Q: What does ML-HSE06 give for the (001) surface of C12H36CuBiI12As4 [P-1] (from the bulk band edges)?
A: The ionization potential is 5.42 eV.

Q: What does ML-r²SCAN with HSE06 band edges give for VH2 on ZnTe(110) (remark: this method failed a lab check)?
A: The electron barrier is 1.01 eV.

Task: estimate the ML-r²SCAN+rVV10 result for P63/m Ti3Se4(11-20) on P-62m SrP(10-10), fit 2 (remark: this method failed a lab check).
Answer: work of separation 1.08 J/m²

Task: estimate the ML-r2SCAN result for amorphous Fe70B18W6Zr6 (remark: a learned potential made the glass).
Answer: formation energy 0.06 eV/atom

Q: What does ML-r²SCAN+rVV10 give for non-crystalline boron titanium oxynitride (Ti/(B+Ti) = 0.47, N/(N+O) = 0.07) (remark: a learned potential made the glass)?
A: The formation energy is -2.74 eV/atom.

Q: What does ML-HSE06 give for non-crystalline Ge₀.₄₁As₀.₂₈Se₀.₃₁ (remark: a learned potential made the glass)?
A: The predicted gap without tail states is 1.62 eV.

Task: estimate the ML-r²SCAN+rVV10 with HSE06 band edges result for a sulfur antisite on the zinc site (S_{Zn}) in monoclinic magnesium zinc sulfide Mg₂ZnS₃ [Cc, no. 9] (remark: further charges may be stable).
Answer: transition level above valence band (+1/0) 0.99 eV

Q: What does ML-PBEsol give for tetragonal manganese nickel palladium nitride Mn₆NiPdN₂ [P4/mmm, no. 123]?
A: The shear modulus is 108 GPa.

Q: What does ML-r2SCAN give for hexagonal zirconium hafnium germanide ZrHf₆Ge₆ [P6/mmm, no. 191]?
A: The shear modulus is 87 GPa.

Q: What does ML-HSE06 give for tetragonal CaAlBO₄ [I4̄, no. 82]?
A: The predicted band gap is 7.02 eV.

Q: What does ML-r²SCAN+rVV10 give for the (101) surface of SrAg2Ga2 [I4/mmm]?
A: The surface energy is 1.07 J/m².

Task: estimate the ML-r2SCAN result for a stack with a mixed oxide of barium (50%) and gadolinium (50%) between amorphous SiO₂ and amorphous HfO₂ at a coverage of 10.9×10¹⁴ cations/cm² (remark: a learned potential made the glass; this method failed a lab check; the HfO2 is largely crystalline).
Answer: threshold shift -0.970 V

Q: What does ML-r²SCAN+rVV10 give for P6/mmm YSi₂(101̄0) grown on I4₁/a CaMoO₄(001) (remark: this method failed a lab check)?
A: The work of separation is 0.59 J/m².

Q: What does ML-r²SCAN with HSE06 band edges give for an Y₅Si₃ contact on ZnO(0001) (remark: this method failed a lab check)?
A: The electron barrier is -0.44 eV.

Q: What does ML-r2SCAN give for hexagonal Fe₇Sn₄ intermetallic [P6₃/mmc, no. 194]?
A: The energy of formation is 0.13 eV per atom.

Q: What does ML-r2SCAN give for trigonal francium rubidium silver hydride Fr₃RbAg₂H₆ [P3̄m1, no. 164]?
A: The energy of formation is -0.16 eV per atom.